Rough figures, taken from calculations and perturbed at random

| compound | system | functional | remark | binding energy (positive if they attract) (Ba_Hf(+1) + Lu_Hf(-1) → Ba_Hf–Lu_Hf(0)) [eV] |
|---|---|---|---|---|
| baddeleyite-type HfO$_2$ | Ba substitutional on Hf next to a Lu substitutional on Hf | approximate HSE06 | the host may rearrange around Ba_Hf–Lu_Hf(0); the host may rearrange around Ba_Hf(+1); a lower state of Ba_Hf(+1) may be missing | 0.42 |